crystal, space group, case, functional, remark, result
cubic RuAl(100) contact on rhombohedral TlSbTe2(10-11), -, -, ML-r2SCAN+rVV10 with HSE06 band edges, this method failed a lab check, n-type barrier height -0.03 eV
Mg3TiO5, Cmcm, Mg on Ti's site, ML-DD-RSH-CAM, further charges may be stable, acceptor level (0/-1) above Ev 1.93 eV
MoRe on amorphous HfO2, -, -, ML-r2SCAN meta-GGA, a learned potential made the glass; this method failed a lab check, EWF 3.93 eV
monoclinic Cu6Sn5(110)/hexagonal AlN(10-10), -, -, ML-r2SCAN+rVV10, this method failed a lab check, ideal work of separation 1.69 J m-2
Ti5Be3Cu2F30, P-1, -, ML-r2SCAN+U and HSE06, -, static dielectric constant ε0 6.7
CoMoSeO6, P2_12_12, -, ML-HSE06 hybrid DFT, -, predicted band gap 3.77 eV
Al0.5Ga0.5As0.4375Sb0.5625/InP on a (001) InAs substrate, -, -, ML-HSE06 with spin–orbit coupling, this method failed a lab check, valence band offset ΔEv (positive if lower in the second layer) 0.52 eV
amorphous Si19.2Ba6.8Zr5.7Ti3.9O64.4, -, -, ML-r2SCAN+rVV10, a learned potential made the glass, energy of formation ΔEf -3.22 eV per atom
(10-10) CsIn2AcI6 surface, R3, -, ML-r2SCAN+rVV10, -, surface formation energy 0.16 J m-2
In4SnS7, Cm, -, ML-r2SCAN+rVV10, -, effective mass of electrons 0.44 m_e
Cs2AgTaS4, Fddd, -, ML-r2SCAN+rVV10, -, hole mass 2.25 m_e
NaNi(SO4)Br·2H2O, P2_1/m, -, ML-r2SCAN+U, without LO-TO splitting, highest optical phonon frequency at Γ 3714 1/cm
Zr3Pt3C, Fd-3m, "Pt and Zr on each other's sites, charge: 0", ML-r2SCAN meta-GGA, -, site-exchange energy for two neighboring atoms 2.58 eV
Nd2MoO6, P2_12_12_1, -, ML-r2SCAN meta-GGA, -, effective mass of electrons 10.4 m_e
CsBeAg2HF8, I4/mcm, Sr on Cs's site, ML-r2SCAN with HSE06 band edges, further charges may be stable, donor level (+1/0) above Ev 2.31 eV
ZnAuInSe3, P2_12_12_1, In on the Au site, ML-r2SCAN with HSE06 band edges, further charges may be stable, donor level (+1/0) above Ev 0.89 eV